Formula & Symmetry & Method & Universal elastic anisotropy (AU) \\
\hline
cubic CdAuAgMg & F-43m, cubic & ML-r²SCAN & 8.1 \\